Machine-learning estimates, not calculations

Compound & Method & Remark & Result \\
\hline
Pm-3m FeNi3(110) on Fd-3m YNi2(111) & ML-r2SCAN+rVV10 & - & work of separation (WoS) 3.55 J/m2 \\
Pm-3m NbRh3(110) on P63/mmc MnBi(10-10) & ML-r2SCAN+rVV10 & - & work of separation (WoS) 2.99 J/m2 \\
interface between Al(001) and LaScO₃(001) & ML-r2SCAN+rVV10 & this method failed a lab check: a work of adhesion's change between two substrates & interfacial cleavage energy 1.53 J/m2 \\
Nb(110) on IrSi(011) (MnP structure) & ML-r2SCAN+rVV10 & this method has passed no lab check, and failed one on pairs that react & interfacial cleavage energy 4.2 J/m2 \\
Ti₃O(0001) (P3̄1c) on top of Fe₂O₃(0001) (R3̄c) & ML-r2SCAN+rVV10 & this method failed a lab check: work of separation & work of separation (WoS) 3.83 J/m2 \\
Pnma BaCu2S2(001) on Imm2 SrSi6N8(010) & ML-r2SCAN+rVV10 & - & work of separation (WoS) 1.4 J/m2 \\
TiW(110) (Fd3̄m) [bcc (110)] on top of HfIr₃(110) (Pm3̄m) & ML-r2SCAN+rVV10 & - & work of separation (WoS) 5.95 J/m2 \\
BiFeO₃(112̄0) (R3c) on top of NdRhO₃(100) (Pnma) & ML-r2SCAN+rVV10 & - & work of separation (WoS) 3.01 J/m2 \\
Bi₄Se₃(0001) (R3̄m) on top of Sr₂ZnN₂(001) (I4/mmm) & ML-r2SCAN+rVV10 & this method failed a lab check: work of separation & work of separation (WoS) 0.65 J/m2 \\
Cu(110) (Fm3̄m) on top of Ag(100) (Fm3̄m) & ML-r2SCAN+rVV10 & - & work of separation (WoS) 2.58 J/m2 \\
Fm-3m TiN(100) on Cmcm TaB(010) & ML-r2SCAN+rVV10 & - & work of separation (WoS) 2.8 J/m2 \\
NiAl(110) (Pm3̄m) on top of Lu₂Ti₂O₇(110) (Fd3̄m) & ML-r2SCAN+rVV10 & this method failed a lab check: work of separation & work of separation (WoS) 0.91 J/m2 \\
InBi(001) (P4/nmm) on top of SmSF(001) (P4/nmm) & ML-r2SCAN+rVV10 & this method failed a lab check: work of separation & work of separation (WoS) 0.25 J/m2 \\
W(110) (Pm3̄n) on top of ThS₂(011) (Pnma) & ML-r2SCAN+rVV10 & this method failed a lab check: work of separation & work of separation (WoS) 2.52 J/m2 \\
Pt₃Ge(101) (I4/mcm) on top of Cs₂P₃(001) (Fmmm) & ML-r2SCAN+rVV10 & this method failed a lab check: work of separation & work of separation (WoS) 0.53 J/m2 \\
NbRu(101) (P4/mmm) on top of ZrTe(101̄0) (P6̄m2) & ML-r2SCAN+rVV10 & - & work of separation (WoS) 1.98 J/m2 \\
R-3c LaCuO3(01-12) on Pm-3m ScPt(110) & ML-r2SCAN+rVV10 & - & work of separation (WoS) 5.78 J/m2 \\
P63/mmc Co(10-11) on P3121 GaPO4(10-12) & ML-r2SCAN+rVV10 & this method failed a lab check: work of separation & work of separation (WoS) 1.62 J/m2 \\
LaCuO₃(011̄2) (R3̄c) on top of Ag(100) (Fm3̄m) & ML-r2SCAN+rVV10 & - & work of separation (WoS) 2.16 J/m2 \\
interface between Sc(0001) and TiAl-terminated Ti₃AlC(001) & ML-r2SCAN+rVV10 & this method has passed no lab check, and failed one on pairs that react & interfacial cleavage energy 3.02 J/m2 \\
Nb₅Se₄(100) (I4/m) on top of Zr₅Te₄(100) (I4/m) & ML-r2SCAN+rVV10 & - & work of separation (WoS) 0.58 J/m2 \\
interface between Bi(0001) and Ti-terminated Ti₂SnC(0001) & ML-r2SCAN+rVV10 & this method has passed no lab check, and failed one on pairs that react & interfacial cleavage energy 1.83 J/m2 \\
PdSi(011) (Pnma) on top of Ag₂BaSnSe₄(010) (I222) & ML-r2SCAN+rVV10 & this method failed a lab check: work of separation & work of separation (WoS) 0.97 J/m2 \\
R-3m AgInO2(01-12) on I-42d MgGeP2(110) & ML-r2SCAN+rVV10 & - & work of separation (WoS) 1.34 J/m2 \\